Output of a DFT surrogate for real and hypothetical materials

When the (100) facet of LiMo2(PO4)3 (No. 5) is calculated with ML-r²SCAN+U, the surface energy is 0.9 J/m².